At the ML-HSE06+SOC level, the junction between In0.8125Ga0.1875As0.6875P0.3125 and Hg0.375Cd0.375Mg0.25S0.625Se0.375 grown on InP(001) (remark: this method failed a lab check) shows a conduction band offset Ec(Hg0.375Cd0.375Mg0.25S0.625Se0.375) − Ec(In0.8125Ga0.1875As0.6875P0.3125) of -0.1 eV.
At the ML-r2SCAN meta-GGA level, the (21-31) surface of Y2Ni4Sb3Au3 in P6/mmm shows a surface energy γ of 1.0 J m⁻².
According to ML-r2SCAN meta-GGA, CaSbO2I in Cmcm (at 300 K) has a κL (isotopically pure) of 4 W/m-K.
At the ML-r2SCAN meta-GGA level, the (011) face of W2Ni3Si in Pmmn shows a WF of 4.8 eV.
At the ML-r2SCAN meta-GGA level, ErRhSn in P-62m shows a bulk modulus B0 of 121 GPa.
According to ML-r2SCAN meta-GGA, the (10-11) face of Ga2PtCu3 in R-3m has a WF of 4.5 eV.
According to ML-HSE06 hybrid DFT, glassy S0.6Se0.2Ge0.15As0.05 (remark: a learned potential made the glass) has an estimated Eg (without band tails) of 2.9 eV.
According to ML-r2SCAN meta-GGA, a dilute Ru solute in Nb in Im-3m has a ΔH_sol (elemental solute reference) of -1.1 eV.
According to ML-HSE06 hybrid DFT, indium substituting for cadmium in Cu2CdGeSeS3 in Cm (remark: further charges may be stable) has a transition level ε(0/+1) measured from the VBM of 1.4 eV.
At the ML-r2SCAN+rVV10 level, NaBiSe2 in C2/c shows a shear modulus μ of 21 GPa.
According to ML-r2SCAN+rVV10 with HSE06 band edges, 4H SiC(11-20) on Fd-3m C(110) has a valence band offset Ev(SiC) − Ev(C) of -0.6 eV.
According to ML-r2SCAN meta-GGA, GdOs2B2 in Fddd has a plasma energy ħω_p of 2.9 eV.
At the ML-HSE06+SOC level, the junction between Hg0.6875Cd0.3125S0.6875Se0.3125 and Al0.25Ga0.75Sb grown on InAs(001) (remark: this method failed a lab check) shows a conduction band offset Ec(Al0.25Ga0.75Sb) − Ec(Hg0.6875Cd0.3125S0.6875Se0.3125) of 1.4 eV.
According to ML-r2SCAN+rVV10 with HSE06 band edges, cesium substituting for barium in BaFe2Se3 in Pm (in the growth that favours it most) (remark: further charges may be stable) has a defect formation enthalpy with the Fermi energy at midgap of 0.1 eV.
According to ML-r2SCAN meta-GGA, Tl2SiMoO8 in R-3m has a formation energy from the elements of -1.6 eV/atom.
At the ML-r2SCAN+rVV10 level, LuCl3 (2L) (remark: this method failed a lab check) shows a work of separation of 0.17 J m⁻².
According to ML-HSE06 hybrid DFT, SrNi2Sn2O7 in I4/mmm has a high-frequency dielectric constant of 4.1.
At the ML-r2SCAN meta-GGA level, BePdO3 in R3c shows a conduction-band effective mass of 1.3 m0.
At the ML-r2SCAN+rVV10 level, the SrF2 (110)/CuAu (101) interface (remark: this method failed a lab check) shows a work of separation of 0.5 J m⁻².
At the ML-r2SCAN+rVV10 level, Ag2ZnIn2S5 in Cm (at 300 K) shows a κL (isotopically pure) of 1.3 W/m-K.
At the ML-r2SCAN meta-GGA level, SbAlO3 in Pcca (at 300 K) shows a κL (isotopically pure) of 5 W/m-K.
At the ML-r2SCAN meta-GGA level, La5Al15Ga3Ag4Pt3 in P3m1 shows a shear modulus μ of 53 GPa.
According to ML-r2SCAN+rVV10, the HfC (001)/Pt (111) interface (remark: this method failed a lab check) has a work of separation of 3.5 J m⁻².
At the ML-HSE06 hybrid DFT level, amorphous As49S51 (remark: a learned potential made the glass) shows an estimated Eg (without band tails) of 2.5 eV.
According to ML-r2SCAN+rVV10 with HSE06 band edges, RuAl(110) on Sr-ended SrZrO3(101) (orthorhombic perovskite structure) has an n-type barrier height of 1.7 eV.
According to ML-r2SCAN meta-GGA, Zr6Nb3C2N7 in P-6m2 has a formation energy from the elements of -1.6 eV/atom.
At the ML-r2SCAN+D3 level, glassy Se0.47Ge0.23Ga0.21Sb0.09 (remark: a learned potential made the glass) shows an E_form of -0.3 eV/atom.
According to ML-r2SCAN+rVV10 with HSE06 band edges, the rhombohedral KDyS2 (10-11)/hexagonal CuScO2 (10-10) heterointerface (remark: 4f levels left out) has a valence band offset Ev(KDyS2) − Ev(CuScO2) of 0.1 eV.
According to ML-r2SCAN+rVV10, a cubic SrF2 (111)/orthorhombic PtGe2 (110) junction (remark: this method failed a lab check) has a work of separation of 0.4 J m⁻².
At the ML-RPBE level, the (001) face of BaNiAg2 in Pmma shows a CO adsorption energy (RPBE) of -0.6 eV.
At the ML-r2SCAN meta-GGA level, the (20-1) face of Ca2CuFe2 in C2/m shows a WF of 2.6 eV.
At the ML-HSE06+SOC level, the junction between In0.3125Al0.6875As0.8125Sb0.1875 and In0.3125Al0.6875As grown on GaAs(001) (remark: this method failed a lab check) shows a conduction band offset Ec(In0.3125Al0.6875As) − Ec(In0.3125Al0.6875As0.8125Sb0.1875) of 0.0 eV.